ML-HSE predicts that the (110) surface of MgNb2O6 in Pbcn (from the bulk band edges) has a VBM depth below vacuum of 8.40 eV.
ML-r²SCAN predicts that Mn3Ir on a SiO2 substrate (remark: a learned potential made the glass) has an ideal work of separation with unrelaxed surfaces of 1.11 J/m².
ML-r2SCAN+rVV10 predicts that C14H11N3O2 in P-1 has an electron band mass of 6.7 m₀.
ML-r2SCAN on a learned potential's paths predicts that Mg migration by the vacancy mechanism in Mg2Hf7O16 in R-3 (charge: 2, path: the easiest) has a barrier height for migration of 1.46 eV.
ML-r2SCAN+U predicts that Mn2AgO4 in Cc has an electron band mass of 2.26 m₀.
ML-HSE06 with spin–orbit coupling gives a ZnxCd1−xSe (x = 0.1875)/MgSe1−xTex (x = 0.1875) heterostructure, coherently strained to (001)-oriented GaSb (remark: this method failed a lab check) a ΔEv (Zn0.1875Cd0.8125Se relative to MgSe0.8125Te0.1875) of 0.35 eV.
an ML model of a dielectric-dependent hybrid with spin–orbit coupling predicts that Ca0.5Pb0.5SnO3/BaHf0.25Ge0.75O3 on CaHfO3(001) (remark: this method failed a lab check) has a ΔEv (Ca0.5Pb0.5SnO3 relative to BaHf0.25Ge0.75O3) of 0.79 eV.
ML-r²SCAN gives amorphous Al54Zn32Ni14 oxynitride with 50% N (remark: a learned potential made the glass) a static k value of 11.5.
ML-r²SCAN predicts that Ca2BaTeO6(10-1) surface in P-1 has a surface formation energy of 0.99 J/m².
ML-r²SCAN gives Co59P25Y16 glass (remark: a learned potential made the glass; the modulus is about 15% above a fully relaxed glass's) a Young's modulus (Y) of 132 GPa.
ML-HSE06 with spin–orbit coupling predicts that an InxGa1−xN (x = 0.0625)/AlxGa1−xN (x = 0.0625) heterostructure, coherently strained to (0001)-oriented GaN (remark: this method failed a lab check) has a ΔEc (Al0.0625Ga0.9375N relative to In0.0625Ga0.9375N) of 0.24 eV.
ML-r²SCAN predicts that an AuAl2 contact to CdSe(10-10) has an interfacial energy per unit area (γ_int) of 0.58 J/m².
ML-r²SCAN predicts that SeNiSi in P2_13 has a shear modulus of 77 GPa.
ML-r²SCAN gives Ru3Pa4O14 in P4_2/mnm an E_f of -2.79 eV atom⁻¹.
ML-HSE06 with spin–orbit coupling predicts that a ZnxCd1−xSe (x = 0.5625)/InxAl1−xAs (x = 0.6875) heterostructure, coherently strained to (001)-oriented Zn0.625Cd0.375Se (remark: this method failed a lab check) has a ΔEv (Zn0.5625Cd0.4375Se relative to In0.6875Al0.3125As) of -0.80 eV.
ML-r²SCAN predicts that Hf22PdRuN32 in Pmm2 has a predicted VBM–CBM gap of 0.14 eV.
ML-r²SCAN gives Sr6Tb6TiV4O27 in P-1 an electron band mass of 10.3 m₀.
ML-r2SCAN+rVV10 predicts that 1L-WSi2N4/CoSi2(111) has a work of separation without relaxation of 0.34 J/m².
ML-HSE predicts that CuNi3O4(221) surface in Cmmm (from the bulk band edges) has a VBM depth below vacuum of 5.28 eV.
ML-r²SCAN predicts that amorphous Ge38In12Se50 (remark: a learned potential made the glass) has a static k value of 23.4.
ML-r2SCAN+U+rVV10 predicts that VRe3S6Cl11 in P2_1/c has an electron band mass of 18.2 m₀.
ML-r²SCAN gives RhAu2(01-11) surface in P-3m1 a WF of 5.23 eV.
ML-r²SCAN gives CoAs4 in I4_1/amd an incompressibility of 104 GPa.
ML-r²SCAN predicts that amorphous 90.7HfO2-7.1Sc2O3-2.2Nb2O5 (mol%) (remark: a learned potential made the glass) has a static k value of 19.8.